a-Si₀.₆₉Mg₀.₂₃Zr₀.₀₈O₁.₇₇ by ML-r2SCAN+rVV10 (remark: a learned potential made the glass) => E_form -3.02 eV per atom
a-SiO₂/a-HfO₂ interface with Ag–Ca oxide interlayer (cation ratio 75:25) by ML-r2SCAN meta-GGA (remark: a learned potential made the glass; this method failed a lab check; the HfO2 is largely crystalline) => Vth change -0.977 V
amorphous Co83Si6Hf6Y5 oxide by ML-r2SCAN+rVV10 (remark: a learned potential made the glass) => mass per unit volume 5.80 g/cm3
Hf3Ga10Co3 (Cm) by ML-r2SCAN meta-GGA => K_0 130 GPa